Q: What does ML-r²SCAN give for Y3IrC4 (C2/m)?
A: The minimum unscreened plasma energy over polarizations is 1.74 eV.

Task: estimate the ML-r²SCAN result for LaCoPdGe2 (I-4m2).
Answer: elastic modulus c12 58 GPa

Task: estimate the ML-r²SCAN result for La2Rh9B6 (P6/mmm).
Answer: volume-normalised absorption cross-section of a small spherical particle in water over 400–700 nm 15.6 μm²/μm³

Q: What does ML-r²SCAN give for Zr2MoCN (I4/mmm)?
A: The absolute spin polarisation at the Fermi level is 2.9 %.

Task: estimate the ML-r²SCAN result for LiSc3CdCu3Sb5 (I-43d).
Answer: Debye temp. (from avg. phonon frequency) 280 K

Q: What does ML-r²SCAN give for Nb6InSn (P3m1)?
A: The interband contribution to ε2 at 3 eV is 20.6.

Task: estimate the ML-r²SCAN result for Mg2CoN3 (Cmc21).
Answer: μ_0M_s 0.005 T

Task: estimate the ML-r²SCAN result for SrMnZnSn2 (I-4m2).
Answer: interband contribution to ε2 at 0.75 eV 14.0

Task: estimate the ML-r²SCAN result for Hf8CuPt6Au (R-3m).
Answer: ε″(633 nm) 11.0

Task: estimate the ML-r²SCAN+rVV10 result for the rhombohedral MoS2(0001)/Ca4Al6O13(100) interface.
Answer: interface dipole Δ 0.33 eV

Task: estimate the ML-r²SCAN result for CaInGe3 (F-43m).
Answer: cohesive energy with SOC 3.32 eV/atom

Q: What does ML-r²SCAN give for Ba3La3Al6Co2 (P3m1)?
A: The elastic modulus c11 is 70 GPa.